Surrogate-model predictions

According to estimated r2SCAN, interstitially diffusing Na with charge +1 in bixbyite Y2O3 has a migration barrier of 1.41 eV.
At the ML-predicted HSE06 level, one Cl atom in place of a host O atom and the Li interstitial on neighbouring sites in monoclinic ZrO2 shows a binding energy of the +1 complex of 0.18 eV.
At the surrogate HSE06 level, one F atom in place of a host P atom in the first coordination shell of the N_P substitutional defect in zinc-blende GaP (remark: shallow levels aren't counted) shows a transition level below conduction band (+1/0) of 1.18 eV.
At the ML-predicted HSE06 level, the Mg_Al-Be_i complex in α-Al2O3 shows a binding energy with the Fermi level at the valence band's top of 0.24 eV.
According to ML-HSE06, Be replacing a B atom next to Lu at a B site in cubic BAs [F-43m] has a binding energy for Be_B(-1) + Lu_B(0) + h⁺ → Be_B–Lu_B(0) of 0.32 eV.
At the estimated HSE06 level, Mg on Hf's site next to Re on Hf's site in HfZrO4 [Pc] (an ordered alloy) shows a binding energy (positive if they attract) (Mg_Hf(-2) + Re_Hf(+3) → Mg_Hf–Re_Hf(+1)) of 1.21 eV.
At the ML-predicted r2SCAN level, mobile interstitial F, q = -1 in zinc-blende ZnS shows a migration barrier of 1.17 eV.
At the ML-HSE06 level, the Y_Hf-V_Hf pair in monoclinic HfO2 shows a binding energy of the neutral pair of 0.96 eV.
According to ML-predicted HSE06, a single N interstitial and the Be-on-C substitution side by side in cubic diamond (C) has a binding energy for Be_C(-2) + N_i(0) → Be_C–N_i(-2) of 0.78 eV.
At the ML-estimated HSE06 level, the first-neighbour pair formed by the Ag-on-Si substitution and a single B atom replacing Si in silicon shows a pair binding energy (Ag_Si(0) + B_Si(-1) → Ag_Si–B_Si(-1)) of 0.27 eV.
According to ML-estimated HSE06, Ni_int^+3 in β-Ga2O3 has a hopping barrier for long-range diffusion of 0.53 eV.
At the estimated HSE06 level, the N_O substitutional defect adjacent to C at an interstitial site in rock-salt MgO shows a complex binding energy with E_F at the valence band's top of -0.13 eV.
At the ML-estimated HSE06 level, a single Nb atom replacing Si adjacent to As occupying one O site in alpha-quartz SiO2 [P3221] (remark: shallow levels aren't counted) shows a position of the +2/+1 level above the VBM of 1.69 eV.
At the ML-predicted HSE06 level, the first-neighbour pair formed by the Al-on-Ti substitution and the Ge_Sr substitutional defect in tetragonal SrTiO3 (remark: shallow levels aren't counted) shows a ε(-1/-3) above the valence band maximum of 3.38 eV.
At the surrogate HSE06 level, a complex of a Nb atom occupying a Sn site and Ta in place of one Sn atom in rutile SnO2 shows a Fermi-level-dependent binding energy at mid-gap of -0.22 eV.
At the ML-r2SCAN level, substitutional S on the Ir sublattice diffusing with a Ir vacancy in Ir [Fm-3m] (fcc) shows an energy barrier for diffusion (excluding formation) of 1.67 eV.